Surrogate-model predictions for known or invented materials (not simulated directly)

[ML-r²SCAN+rVV10] ScGaS3 (scandium gallium sulfide) (Cmc2_1, No. 36), (010) surface plane, from the bulk band edges: ionization potential (IP) = 6.70 eV
[ML-HSE] Ca2ZnN2 (calcium zinc nitride) (I4/mmm, No. 139), (110) surface plane, from the bulk band edges: ionization potential (IP) = 4.06 eV